Predictions of a model fitted to DFT for known or invented materials (not first-principles results).

## AgGaGe in F$\bar{4}$3m
ML-r²SCAN+rVV10 results
incompressibility: 77 GPa

## Pd$_4$S(001) (P$\bar{4}$2$_1$c) deposited on Cu$_2$CdSnS$_4$(001) (I$\bar{4}$2m)
ML-r²SCAN+rVV10 with HSE06 band edges results
remark: this method failed a lab check
n-type SBH: 0.3 eV